Values estimated by a neural network

We ran ML-r2SCAN with HSE06 band edges on aluminum substituting for zinc in Zn₂TiO₃F₂ [P4/nmm, no. 129] (growth conditions giving the lowest defect formation energy) (remark: further charges may be stable) and found that its formation energy with the Fermi level at midgap is -0.3 eV. When interstitial H in SiAs [P63/mmc] is calculated with an ML model of the study of a defect (r2SCAN+rVV10, against HSE06's band edges) (remark: further charges may be stable), the defect formation energy for a midgap Fermi level, minimized over the allowed atomic chemical potentials is 1.7 eV. We ran an ML model of the study of a defect (r2SCAN, against HSE06's band edges) on interstitial fluorine in Ba₂CuWO₆ [Fm-3m, no. 225] (remark: further charges may be stable) and found that its defect formation energy for a midgap Fermi level, minimized over the allowed atomic chemical potentials is 2.9 eV. When Ag vacancy in Ag5PS4 [Cmc21] (in the growth that favours it most) is calculated with ML-r2SCAN with HSE06 band edges (remark: further charges may be stable), the formation energy with the Fermi level at midgap is 0.0 eV. When chromium substituting for lithium in Li₂O [I-43m, no. 217] (growth conditions giving the lowest defect formation energy) is calculated with ML-r2SCAN with HSE06 band edges (remark: further charges may be stable), the formation energy with the Fermi level at midgap is 2.1 eV. We ran an ML model of the study of a defect (r2SCAN, against HSE06's band edges) on palladium substituting for aluminum in AlNbO₄ [C2/m, no. 12] (remark: further charges may be stable) and found that its defect formation energy for a midgap Fermi level, minimized over the allowed atomic chemical potentials is 1.3 eV. When indium substituting for copper in BaCuScS₃ [Cmcm, no. 63] (growth conditions giving the lowest defect formation energy) is calculated with ML-r2SCAN with HSE06 band edges (remark: further charges may be stable), the formation energy with the Fermi level at midgap is 1.2 eV. When niobium substituting for molybdenum in YMo₂SbO₉ [C2/c, no. 15] (growth conditions giving the lowest defect formation energy) is calculated with ML-r2SCAN with HSE06 band edges (remark: further charges may be stable), the formation energy with the Fermi level at midgap is 1.9 eV.